Estimated by a model fitted to DFT

At the ML-HSE06 level, one N atom in place of a host As atom and N occupying one As site on neighbouring sites in In0.5Ga0.5As, with In and Ga in alternate (001) planes (the real alloy is mostly random) shows a binding energy for all-neutral constituents of -0.19 eV. According to surrogate HSE06, the first-neighbour pair formed by substitutional Hf on the Ga site and Ge substituting for Ga in wurtzite GaN in P63mc (remark: shallow levels aren't counted) has a thermodynamic charge transition level (+2/0) from the valence band of 3.19 eV. According to estimated HSE06, a Cr_i interstitial paired with a Cu_i interstitial in hexagonal La2O3 (remark: shallow levels aren't counted) has a (+1/-1) level measured from the valence band maximum of 4.46 eV. At the estimated HSE06 level, the B_Zn-Cl_Se pair in zinc-blende ZnSe in F-43m (remark: shallow levels aren't counted) shows a +2/0 thermodynamic level (from VBM) of 1.78 eV. At the surrogate HSE06 level, the Y_Hf-V_Zr pair in Hf0.5Zr0.5O2 in hafnia's polar orthorhombic form, with Hf and Zr in alternate (001) planes shows a binding energy (attraction positive) for Y_Hf(-1) + v_Zr(-1) → Y_Hf–v_Zr(-2) of 0.18 eV. According to ML-predicted HSE06, one N atom in an interstitial position adjacent to Te on the O sublattice in monoclinic ZrO2 in P21/c (remark: shallow levels aren't counted) has a ε(+6/+5) measured down from the conduction band edge of 4.49 eV. At the estimated HSE06 level, Cd on Ga's site next to Na on Ga's site in zinc-blende GaAs shows a binding energy (positive if they attract) (Fermi level at the conduction band's bottom) of -0.6 eV. At the ML-estimated HSE06 level, the F interstitial immediately neighbouring a single N atom replacing S in 2H-MoS2 (remark: shallow levels aren't counted) shows a ε(-1/-2) referenced to the valence band edge of 0.71 eV. At the surrogate HSE06 level, Ge at a B site paired with a Be interstitial in c-BN shows a complex binding energy with E_F at mid-gap of -1.16 eV. According to surrogate HSE06, one Ga atom in place of a host Si atom paired with the Ag-on-Si substitution at nearest-neighbour distance in silicon (remark: shallow levels aren't counted) has a 0/-1 thermodynamic level (from VBM) of 0.66 eV. According to ML-estimated HSE06, Lu on the Ce sublattice paired with a single K atom replacing Ce at nearest-neighbour distance in fluorite CeO2 has a binding energy of the complex formed via K_Ce(-3) + Lu_Ce(-1) → K_Ce–Lu_Ce(-4) of -0.09 eV. According to ML-HSE06, C atom at an interstitial site with charge +2 in ZnTe in F-43m (zinc-blende) has a migration enthalpy of 0.85 eV. At the ML-HSE06 level, mobile interstitial Cr, q = +1 in rutile SnO2 shows a migration barrier of 0.41 eV. At the estimated HSE06 level, N at an O site next to a Sn atom occupying a Hf site in monoclinic HfO2 in P21/c (remark: shallow levels aren't counted) shows a +5/+4 thermodynamic level (from VBM) of 0.57 eV. At the estimated HSE06 level, the first-neighbour pair formed by substitutional C on the N site and Sn at a site normally held by Si in beta-Si3N4 in P63/m shows an energy released by the reaction C_N(+1) + Sn_Si(0) → C_N–Sn_Si(+1) of 0.32 eV. According to surrogate r2SCAN, interstitial Ta atoms carrying total charge +2 in In2O3 in Ia-3 (bixbyite) has a kinetic barrier to long-range diffusion of 1.72 eV.